Estimated by a model fitted to DFT

monoclinic HfO$_2$, iron on the hafnium site paired with an oxygen interstitial by ML-predicted DFT-HSE06 -> binding energy (positive if they attract) (Fe_Hf(0) + O_i(+1) → Fe_Hf–O_i(+1)) 0.84 eV